{"formula": "a-CoYTa (atomic ratio Co:Y:Ta = 48:44:8)", "xc": "ML-DFT (r2SCAN)", "remark": "a learned potential made the glass; the modulus is about 15% above a fully relaxed glass's", "Young's modulus E [GPa]": 59}
{"formula": "melt-quenched amorphous Sn₂₈.₈Zn₆.₈O₆₄.₄", "xc": "ML-r²SCAN+rVV10", "remark": "a learned potential made the glass", "Young's modulus E [GPa]": 124}
{"formula": "amorphous Ge13As12Se75", "xc": "ML-r²SCAN+rVV10", "remark": "a learned potential made the glass", "Young's modulus E [GPa]": 13.1}
{"formula": "melt-quenched amorphous WInTe (atomic ratio W:In:Te = 34:25:41)", "xc": "ML-r²SCAN+rVV10", "remark": "a learned potential made the glass", "Young's modulus E [GPa]": 44.7}